Values estimated by a neural network for real and hypothetical materials:

1. CrVNb₂O₆ (R3, #146): ML-r2SCAN+U shifted to the HSE06 gap refractive index at 589 nm (along c) 3.17
2. YbCoO3 (Pnma): ML-r2SCAN+U shifted to the HSE06 gap refractive index at 589 nm (along c) 2.42
3. NClO₂ (P4₂/ncm, #138): ML-r2SCAN+rVV10 shifted to the HSE06 gap refractive index at 589 nm (along c) 1.80
4. Sn₃Ta₂(SO₄)F₁₀ (Fdd2, #43): ML-r2SCAN+rVV10 shifted to the HSE06 gap refractive index at 589 nm (along c) 1.84